Estimated by a model fitted to DFT

compound & functional & remark & ideal work of separation (W$_{sep}$) [J/m²] \\
\hline
hexagonal Hf (0001) on top of hexagonal MnAs (10-10) & estimated r2SCAN+rVV10 & - & 3 \\
cubic HoTl (110) on top of orthorhombic W$_{2}$C (010) & estimated r2SCAN+rVV10 & - & 3.7 \\
cubic LaPd$_{3}$ (100) on top of α-Pt$_{2}$Si (100) & estimated r2SCAN+rVV10 & - & 3.2 \\
hexagonal Mg (0001) on top of orthorhombic InS (010) & estimated r2SCAN+rVV10 & this method failed a lab check: work of separation & 1.2 \\
orthorhombic Co$_{2}$Si (100) on top of L12 Ni$_{3}$Si (110) & estimated r2SCAN+rVV10 & - & 5.4 \\
Im-3m Ta(110) on R-3m LiCoO2(0001) & estimated r2SCAN+rVV10 & this method failed a lab check: work of separation & 0.8 \\
P63/mmc V2AlC(0001) on P3121 GaPO4(0001) & estimated r2SCAN+rVV10 & this method failed a lab check: work of separation & 3 \\
SiO$_{2}$ (101) [P4$_{1}$2$_{1}$2] on top of rhombohedral CuAlO$_{2}$ (11-20) & estimated r2SCAN+rVV10 & - & 1.4 \\
fcc Ag (110) on top of tetragonal Ir$_{3}$Si (110) & estimated r2SCAN+rVV10 & - & 3 \\
hexagonal Zr (0001) on top of tetragonal Ta$_{2}$B (001) & estimated r2SCAN+rVV10 & - & 4.5 \\
L12 NbIr$_{3}$ (100) on top of cubic ZrMo$_{2}$ (111) & estimated r2SCAN+rVV10 & - & 6 \\
tetragonal PaAs$_{2}$ (001) on top of cubic K$_{2}$Se (110) & estimated r2SCAN+rVV10 & this method failed a lab check: work of separation & 0.5 \\